Machine-learning estimates, not calculations

crystal; system; functional; result
3C-SiC; first-neighbour pair formed by the Zn-on-Si substitution and a vacancy on the Si sublattice; ML-predicted HSE06; energy lowering upon pairing, Zn_Si(0) + v_Si(+1) → Zn_Si–v_Si(+1) 0.8 eV
β-Ga2O3; Ba substituting for Ga next to an O_i interstitial; estimated HSE06; binding energy evaluated at the conduction band's bottom 0.2 eV
alpha-Al2O3; Be on Al's site next to Be on Al's site; ML-HSE06; binding energy of the pair in charge state +2 0.71 eV